Estimated by a model fitted to DFT

Task: estimate the estimated r²SCAN+rVV10 result for PrCd(110) on yttrium orthoferrite (001) (remark: this method failed a lab check: work of separation).
Answer: work of interfacial separation 2.5 J/m^2